Estimates, from a fitted model

For each compound: ML-estimated band gap [electron volts]; ML-estimated melting temperature [kelvins]
Zn0.87Ga0.1P0.13S0.9: 2.81, 1600
Cu2GeSe2.61S0.39: 1.01, 960
MnC2(ON)2: 4.59, 850
Mg0.21Hg0.79Te: 0.28, 940
KB3P2Se10: 2.52, 770
Na2.9Ag0.1SbSe4: 1.96, 810
H0.3Na1.7O5: 2.35, 510
CuSbPbS0.71Se2.29: 0.94, 820
Cs2MgS2: 3.99, 1100
BaHB5O9: 5.74, 1000
NaIn3Se0.5Te4.5: 1.39, 940
TeF2 [Pnma, no. 62]: 3.19, 580
LaAsS: 0.86, 1900
MgAg2SiSe4: 2.50, 1100
In1.85Cu0.32Se2.68: 1.15, 1200
La3AgSnS7: 2.41, 1500